ML estimates for real and hypothetical materials:

When a CdSe/InAsP (P content 37.5%) heterostructure on ZnSe0.375Te0.625(110) is calculated with ML-HSE06 + SOC (remark: this method failed a lab check), the hole barrier from CdSe into InAs0.625P0.375 is -0.65 eV.